Estimated by a model fitted to DFT

With estimated HSE06, we obtain for the nearest-neighbour configuration of the Re_Zn substitutional defect and one Na atom in place of a host Zn atom in zinc-blende ZnS (remark: shallow levels aren't counted) a transition level above valence band (0/-1) of 2.81 eV.